formula & symmetry & case & functional & remark & result \\
\hline
amorphous Cu62La23Ta15 oxide & - & - & ML-r²SCAN+rVV10 & a learned potential made the glass & Young's modulus 79 GPa \\
CaScInF6 & P312 & - & ML-r2SCAN & without LO-TO splitting & top optical phonon 485 cm⁻¹ \\
germanium/Mg$_{0.875}$Cd$_{0.125}$S heterostructure, (001) orientation, at the in-plane lattice constant of GaAs & - & - & ML-HSE06+SOC & this method failed a lab check & hole barrier from the first layer into the second 2.52 eV \\
Y2ScAg & Fd-3m & - & ML-PBEsol & - & bulk modulus 57 GPa \\
CaYSi & P213 & (110) surface & ML-r2SCAN & - & work function 2.61 eV \\
In0.75Ga0.25As/Al0.25Ga0.75Sb on InAs0.5P0.5(001) & - & - & ML-HSE06+SOC & this method failed a lab check & electron barrier from the first layer into the second 1.13 eV \\
Os7AlGe8 & R3 & - & ML-r²SCAN, quasi-harmonic to first order & - & mean linear thermal expansion at 300 K by r2SCAN 5.5 10⁻⁶/K \\
GaScTe$_{2}$ & Amm2, orthorhombic & - & ML-r²SCAN+rVV10 & - & plasma frequency 1.46 eV \\
In$_{0.25}$Al$_{0.625}$Ga$_{0.125}$As$_{0.25}$P$_{0.75}$/AlP$_{0.6875}$As$_{0.3125}$ heterostructure, (110) orientation, at the in-plane lattice constant of GaAs & - & - & ML-HSE06+SOC & this method failed a lab check & hole barrier from the first layer into the second 0.12 eV \\
TiOs3O8 & Immm & O migration by the vacancy mechanism, path: the easiest & ML-r²SCAN on a learned potential's paths & - & migration barrier 1.98 eV \\
cubic perovskite MgTiO$_{3}$ & - & - & ML-r²SCANh & without LO-TO splitting & top optical phonon 601 cm⁻¹ \\
Sr$_{6}$TiO$_{8}$ & Fm$\bar{3}$m, cubic & Al$_\text{Ti}$ & ML-HSE06 & further charges may be stable & transition level above valence band (+1/0) 0.88 eV \\